Estimated by a model fitted to DFT

At the surrogate r2SCAN+rVV10 level, YAg (110) on top of Sr2GeSe4 (010) (remark: this method failed a lab check: work of separation) shows a separation work of 1.54 J/m².

According to surrogate r2SCAN+rVV10, P3121 Te(10-10) on P-3m1 Mg3Nb6O11(01-12) has a separation work of 1.47 J/m².

At the surrogate r2SCAN+rVV10 level, Pm-3m BaMoO3(110) on P-3m1 Ti2O(01-11) shows a separation work of 2.33 J/m².

At the surrogate r2SCAN+rVV10 level, I41md NbAs(001) on Pnnm Bi2O2S(021) (remark: this method failed a lab check: work of separation) shows a separation work of 2.08 J/m².

According to surrogate r2SCAN+rVV10, TaSe3 (10-1) on top of Pd (111) has a separation work of 1.2 J/m².

At the surrogate r2SCAN+rVV10 level, YSb (100) on top of BaZrO3 (110) (remark: this method failed a lab check: work of separation) shows a separation work of 1.39 J/m².

According to surrogate r2SCAN+rVV10, Mo2GaC (0001) on top of Pd7Se4 (110) has a separation work of 3.62 J/m².

According to surrogate r2SCAN+rVV10, FeCo (110) on top of CuInSe2 (110) (remark: this method failed a lab check: work of separation) has a separation work of 1.88 J/m².

At the surrogate r2SCAN+rVV10 level, HfN (100) on top of Ta2GaC (0001) shows a separation work of 3.07 J/m².

At the surrogate r2SCAN+rVV10 level, Ti3B4 (001) on top of Ni3S2 (01-12) shows a separation work of 4.25 J/m².

According to surrogate r2SCAN+rVV10, Pt2Ge (10-11) on top of LiGa (110) has a separation work of 2.64 J/m².

At the surrogate r2SCAN+rVV10 level, P4/nmm WO3(001) on P-4m2 Si3Ge(112) [diamond structure (110)] shows a separation work of 1.5 J/m².

At the surrogate r2SCAN+rVV10 level, Al (111) on top of C (110) (diamond type) (remark: this method failed its lab check) shows an ideal work of separation (W_sep) of 3.53 J/m².

At the surrogate r2SCAN+rVV10 level, Ca3WO6 (001) on top of PdSe2 (001) shows a separation work of 0.62 J/m².

At the surrogate r2SCAN+rVV10 level, Fm-3m PtSn2(110) on C2/c GdNbO4(110) (remark: this method failed a lab check: work of separation) shows a separation work of 0.55 J/m².

At the surrogate r2SCAN+rVV10 level, NiAs (10-10) on top of PdAs2 (110) shows a separation work of 1.56 J/m².

According to surrogate r2SCAN+rVV10, YB12 (111) on top of CoSn (20-21) has a separation work of 3.43 J/m².

At the surrogate r2SCAN+rVV10 level, Fm-3m Pt(111) on Pm-3m NiAl(111) shows a separation work of 4.32 J/m².

At the surrogate r2SCAN+rVV10 level, HfIr3 (100) on top of Rb2HgO2 (101) (remark: this method failed a lab check: work of separation) shows a separation work of 1.65 J/m².

According to surrogate r2SCAN+rVV10, NbO (100) on top of β-Co (111) has a separation work of 4.44 J/m².

At the surrogate r2SCAN+rVV10 level, Ti3Ge (101) on top of CdZnTe2 (100) [zincblende (110)] (remark: this method failed a lab check: work of separation) shows a separation work of 1.66 J/m².

According to surrogate r2SCAN+rVV10, Fm-3m LaSb(100) on I4/mmm Ba3In2O6(001) (remark: this method failed a lab check: work of separation) has a separation work of 0.85 J/m².

According to surrogate r2SCAN+rVV10, CuSe2 (101) on top of In (101) has a separation work of 0.94 J/m².

At the surrogate r2SCAN+rVV10 level, TlCl (110) on top of Bi2In4S9 (001) shows a separation work of 0.59 J/m².